Estimates for ideal, clean interfaces

Compound  Functional  Remark  Work of separation [J/m²]
Zr (10-10)/Ru (0001) stack  surrogate r²SCAN+rVV10  -  4.93
IrGe$_4$ (0001)/4H SiC (0001)B stack  surrogate r²SCAN+rVV10  this method failed a lab check: work of separation  3.44
Fm-3m BaF2(111) on R-3c NdAlO3(01-12)  surrogate r²SCAN+rVV10  -  1.05
ScS (100)/Sc$_2$C (01-11) stack  surrogate r²SCAN+rVV10  -  1.11
V(110) on B-ended MoB2(0001) (rhombohedral MoB2 structure)  surrogate r²SCAN+rVV10  this method has passed no lab check, and failed one on pairs that react  6.09
P4/mbm Ta3B2(110) on I4/mcm Ta2Ni(110)  surrogate r²SCAN+rVV10  -  5.53
Pb (001)/4H-structured SiC (11−20) interface  surrogate r²SCAN+rVV10  this method failed its lab check  1.31
TmAu (110)/WP$_2$ (010) stack  surrogate r²SCAN+rVV10  -  2.51